Estimates from a network trained on simulations for possibly hypothetical materials

We ran ML-DFT-r2SCAN on SrSnMgAg [P4mm, No. 99] and found that its imaginary part of the interband dielectric function at 3 eV is 12.